Values estimated by a neural network.

When Mo3Si5B (Cmcm) is calculated with ML-DFT-r2SCAN, the bulk elastic modulus is 226 GPa. When La3Zn2FeNi2Au (P-62m) is calculated with ML-DFT-PBEsol, the bulk elastic modulus is 83 GPa.